Formula & Symmetry & System & Method & Remark & Ionization energy [eV] \\
\hline
InGeTe$_3$(0001) surface & P$\bar{3}$1m & from the bulk band edges & ML-r2SCAN+rVV10 & - & 5.46 \\
AlCrBi$_2$NO$_9$(10$\bar{1}$2) surface & P$\bar{3}$m1 & from the bulk band edges & ML-HSE & - & 7.45 \\
Tl$_2$HgS$_2$(001) surface & P$\bar{1}$ & from the bulk band edges & ML-r²SCAN & - & 4.61 \\
Bi$_3$AlO$_6$(010) surface & Cmc2$_1$ & from the bulk band edges & ML-HSE & - & 6.68 \\
RbSm2AgS4 & Cmcm & (010) surface, from the bulk band edges & ML-HSE & 4f levels left out & 3.46 \\
LaAuO$_3$(010) surface & Pbcm & from the bulk band edges & ML-HSE & - & 6.36 \\
Sc$_3$O$_4$Cl(131) surface & Cmcm & from the bulk band edges & ML-r²SCAN & - & 6.77 \\
AgNdF$_4$(001) surface & P4/mmm & from the bulk band edges & ML-HSE & 4f levels left out & 6.84 \\